Estimated by a model fitted to DFT

Calculations on a hexagonal Zn(0001)/orthorhombic Sr2Ge(001) stack with surrogate r2SCAN+rVV10 (remark: this method failed a lab check: work of separation) yield a W_sep of 1.3 J/m².

Calculations on an orthorhombic ScGe(010)/tetragonal Cu2S(100) stack with surrogate r2SCAN+rVV10 (remark: this method failed a lab check: work of separation) yield a W_sep of 1.5 J/m².

Calculations on a hexagonal PbI2(0001)/hexagonal BeO(10-10) stack with surrogate r2SCAN+rVV10 yield a W_sep of 0.3 J/m².

With surrogate r2SCAN+rVV10, we obtain for an orthorhombic W2C(101)/monoclinic TaSe3(10-1) stack a W_sep of 1.8 J/m².

With surrogate r2SCAN+rVV10, we obtain for an α-V3S(100)/hexagonal Tb(0001) stack a W_sep of 3.3 J/m².

Calculations on P63/mmc Ti2AlN(0001) on P6/mmm YbSi2(11-20) with surrogate r2SCAN+rVV10 yield a W_sep of 3.2 J/m².

With surrogate r2SCAN+rVV10, we obtain for an orthorhombic IrGe(011)/B2 HoMg(100) stack a W_sep of 3.6 J/m².

With surrogate r2SCAN+rVV10, we obtain for a rhombohedral PdCoO2(0001)/L12 CuAu3(111) stack a W_sep of 3.8 J/m².

Calculations on a CsCl-type NdCd(110)/orthorhombic Ru2Si(001) stack with surrogate r2SCAN+rVV10 yield a W_sep of 3.5 J/m².

Calculations on a γ′-Cu3Al(001)/monoclinic Ni3Sn4(100) stack with surrogate r2SCAN+rVV10 yield a W_sep of 2.9 J/m².

Calculations on a CuPd(110) coating on Si-terminated Ti3SiC2(0001) with surrogate r2SCAN+rVV10 (remark: this method has passed no lab check, and failed one on pairs that react) yield a W_sep of 4.1 J/m².

With surrogate r2SCAN+rVV10, we obtain for a L12 NbIr3(110)/tetragonal W5Si3(110) stack a W_sep of 5.3 J/m².

With surrogate r2SCAN+rVV10, we obtain for an orthorhombic Pd7Se4(110)/orthorhombic Y3Ge4(001) stack a W_sep of 2.8 J/m².

With surrogate r2SCAN+rVV10, we obtain for a cubic Ca(100)/oP10-CrB4(001) stack a W_sep of 2.3 J/m².

Calculations on a Na(110) coating on Ta2Si(112) with surrogate r2SCAN+rVV10 (remark: this method has passed no lab check, and failed one on pairs that react) yield a W_sep of 1.4 J/m².

With surrogate r2SCAN+rVV10, we obtain for a fcc Pt(110)/tetragonal AgInSe2(101) stack (remark: this method failed a lab check: work of separation) a W_sep of 2.2 J/m².